Note: every value here is a machine-learned estimate of the named method's result; none was calculated or measured. Some random noise has been added.

For the sulfur interstitial trapped by a dopant-vacancy complex of composition Te3V in diamond cubic silicon (remark: all defects neutral), the stepwise interstitial binding energy at the surrogate HSE06 level of theory is about 1.7 eV.
The surrogate HSE06 value of the incremental binding energy (separate cluster and interstitial minus the combined complex, all neutral) for a dopant-vacancy complex of composition Ge4V in Si with the W_i defect attached is 2.9 eV.
In surrogate HSE06, the incremental interstitial binding energy associated with zinc at an interstitial site trapped by a vacancy decorated with four Te on adjacent substitutional sites in diamond-cubic Ge (Fd-3m) (remark: all defects neutral) is 1.1 eV.
If surrogate HSE06 is used for interstitial C next to interstitial Li in zinc-blende SiGe (F-43m, an ordered alloy), the resulting binding energy of the complex (energy released on pairing) for neutral pair from neutral constituents is 1.26 eV.
According to surrogate HSE06, the interstitial-to-cluster binding energy for the defect in diamond-cubic Ge (Fd-3m) made by adding an interstitial silver atom to a vacant site bordered by four S in substitutional positions (remark: all defects neutral) equals about 2.3 eV.
The surrogate HSE06 value of the binding energy of the complex for neutral pair from neutral constituents (positive means attraction) for the Fe-Pd pair (Fe_i–Pd_Ge) in zinc-blende Si0.5Ge0.5 (F-43m, an ordered alloy) is 1.9 eV.
For substitutional W complexed with the Mn interstitial ($\mathrm{W_{Si}}$–$\mathrm{Mn_{i}}$) in Si-I, surrogate HSE06 gives the pair binding energy for neutral defects (energy cost of separating the pair) as 2.3 eV.
The surrogate HSE06 value of the overall binding energy for the AlSn3V cluster in elemental silicon-I (remark: all defects neutral) is 4.14 eV.
